Machine-learning estimates, not calculations

1. hexagonal Ti<sub>2</sub>InN(0001)/cubic aluminum arsenide (110) interface: ML-r2SCAN+rVV10 (remark: this method failed a lab check: work of separation) ideal work of separation (W<sub>sep</sub>) 2.79 J/m2
2. R-3c NdAlO3(10-11) on Fm-3m NaI(100): ML-r2SCAN+rVV10 ideal work of separation (W<sub>sep</sub>) 0.42 J/m2
3. tetragonal VNi<sub>3</sub>(001)/cubic Ta<sub>3</sub>Al<sub>2</sub>C(100) interface: ML-r2SCAN+rVV10 ideal work of separation (W<sub>sep</sub>) 5.02 J/m2
4. cubic PaIr<sub>3</sub>(110)/tetragonal BST50(100) [perovskite (110)] interface: ML-r2SCAN+rVV10 (remark: this method failed a lab check: work of separation) ideal work of separation (W<sub>sep</sub>) 2.12 J/m2
5. rhombohedral Sb<sub>2</sub>TeSe<sub>2</sub>(0001)/monoclinic calcium orthovanadate (100) interface: ML-r2SCAN+rVV10 ideal work of separation (W<sub>sep</sub>) 0.32 J/m2
6. trigonal Ge<sub>2</sub>As<sub>2</sub>Te<sub>5</sub>(0001)/tetragonal potassium azide (100) interface: ML-r2SCAN+rVV10 ideal work of separation (W<sub>sep</sub>) 0.24 J/m2
7. monoclinic titanium monoxide (20-1)/tetragonal platinum manganese (001) interface: ML-r2SCAN+rVV10 ideal work of separation (W<sub>sep</sub>) 2.94 J/m2
8. Im-3m K(111) on Fm-3m CoSi2(111): ML-r2SCAN+rVV10 ideal work of separation (W<sub>sep</sub>) 1.24 J/m2